{"compound": "La(001) coating on K-terminated cubic perovskite-type KMgF3(001)", "method": "ML-r²SCAN+rVV10", "remark": "this method failed a lab check", "work of adhesion (at most twice the metal's surface energy) [J/m²]": 0.45}
{"compound": "Tl(0001) coating on rutile-type ZnF2(110)", "method": "ML-r²SCAN+rVV10", "remark": "this method failed a lab check", "work of adhesion (at most twice the metal's surface energy) [J/m²]": 0.5}
{"compound": "Ag(001) coating on ThH2-type Pt2Si(101)", "method": "ML-r²SCAN+rVV10", "remark": "this method failed a lab check", "work of adhesion (at most twice the metal's surface energy) [J/m²]": 2.3}
{"compound": "AgMg(110) coating on TiO2(101) (anatase type)", "method": "ML-r²SCAN+rVV10", "remark": "this method failed a lab check", "work of adhesion (at most twice the metal's surface energy) [J/m²]": 1.1}
{"compound": "Mo(110) coating on Al-terminated 211 MAX-type Ti2AlC(0001)", "method": "ML-r²SCAN+rVV10", "remark": "this method failed a lab check", "work of adhesion (at most twice the metal's surface energy) [J/m²]": 4.3}
{"compound": "Pd(111) coating on litharge-type SnO(001)", "method": "ML-r²SCAN+rVV10", "remark": "this method failed a lab check", "work of adhesion (at most twice the metal's surface energy) [J/m²]": 2.0}
{"compound": "Ti(0001) coating on thortveitite-type Sc2Si2O7(110)", "method": "ML-r²SCAN+rVV10", "remark": "this method failed a lab check", "work of adhesion (at most twice the metal's surface energy) [J/m²]": 2.0}
{"compound": "Sr(111) coating on Hf-terminated orthorhombic perovskite-type SrHfO3(101)", "method": "ML-r²SCAN+rVV10", "remark": "this method failed a lab check", "work of adhesion (at most twice the metal's surface energy) [J/m²]": 0.9}
{"compound": "Mg(0001) coating on ZrO2-terminated cubic perovskite-type BaZrO3(001)", "method": "ML-r²SCAN+rVV10", "remark": "this method failed a lab check", "work of adhesion (at most twice the metal's surface energy) [J/m²]": 0.8}
{"compound": "Sn(100) coating on rhombohedral perovskite-type LaAlO3(10−10)", "method": "ML-r²SCAN+rVV10", "remark": "this method failed a lab check", "work of adhesion (at most twice the metal's surface energy) [J/m²]": 0.6}
{"compound": "Pt3Sn(111) on MoB(112) (α-MoB structure)", "method": "ML-r²SCAN+rVV10", "remark": "this method failed a lab check", "work of adhesion (at most twice the metal's surface energy) [J/m²]": 3.4}
{"compound": "Bi(0001) coating on Ti-terminated 211 MAX-type Ti2SC(0001)", "method": "ML-r²SCAN+rVV10", "remark": "this method failed a lab check", "work of adhesion (at most twice the metal's surface energy) [J/m²]": 0.6}